tetragonal Ca2NiPd3Ge4 [P-4m2] by ML-r2SCAN → atomisation energy per atom 4.3 eV/atom